1. BaCa3Zn6Cd5Te15 [C2/m, No. 12]: ML-r2SCAN+rVV10 elastic modulus c33 60 GPa
2. Sr5Zn2Ga5 [C2/m]: ML-r²SCAN elastic modulus c33 60 GPa
3. Y4Si2C [I4/mmm, No. 139]: ML-r²SCAN elastic modulus c33 169 GPa
4. PbZn15Si8O32 [P1, No. 1]: ML-r²SCAN elastic modulus c33 142 GPa
5. lanthanum yttrium scandium germanide (La7YSc8Ge8) [Pmmm, No. 47]: ML-r²SCAN elastic modulus c33 112 GPa
6. La4CuAu2 [R-3m]: ML-r²SCAN elastic modulus c33 63 GPa
7. barium scandium silicide (BaSc2Si2) [P-3m1, No. 164]: ML-r²SCAN elastic modulus c33 92 GPa
8. Ni-Ir-Ru compound Ni6IrRu [P4/mmm, No. 123]: ML-r²SCAN elastic modulus c33 320 GPa
9. Ta2CoCuSiAu2 [Pmma]: ML-r²SCAN elastic modulus c33 279 GPa
10. C9H10B2O [P-1, No. 2]: ML-r2SCAN+rVV10 elastic modulus c33 26 GPa
11. PrNiGa [Pnma]: ML-r²SCAN elastic modulus c33 112 GPa
12. PtGa2P2 [I4/mmm]: ML-r²SCAN elastic modulus c33 246 GPa
13. In2AlAsP2 [P21, No. 4]: ML-r2SCAN+rVV10 and r2SCAN elastic modulus c33 130 GPa
14. calcium magnesium aluminum nitride (CaMg2Al2N4) [Cm, No. 8]: ML-r²SCAN elastic modulus c33 242 GPa
15. Ba3Al2N4 [C2/c]: ML-r²SCAN elastic modulus c33 138 GPa
16. AuGa4Sn [C2/m]: ML-r²SCAN elastic modulus c33 87 GPa
17. Ca2Sn3As4Pd3 [I-4, No. 82]: ML-r²SCAN elastic modulus c33 99 GPa
18. nickel hafnium germanide (Ni9HfGe2) [P4/mmm, No. 123]: ML-r²SCAN elastic modulus c33 284 GPa
19. Sc-Nb-Ni compound Sc2NbNi9 [P63/mmc, No. 194]: ML-r²SCAN elastic modulus c33 327 GPa
20. Y2Mg2Cu2PdZn [P-4m2, No. 115]: ML-r²SCAN elastic modulus c33 106 GPa
21. lithium niobium oxide (Li2Nb3O3) [Cm, No. 8]: ML-r²SCAN elastic modulus c33 265 GPa
22. SbNi2TeSe [Pnma, No. 62]: ML-r2SCAN+rVV10 elastic modulus c33 110 GPa
23. FeCr2Ti3(VO4)6 [R-3, No. 148]: ML-r2SCAN+U elastic modulus c33 194 GPa
24. niobium rhodium phosphide (Nb3RhP2) [Pmmm, No. 47]: ML-r²SCAN elastic modulus c33 359 GPa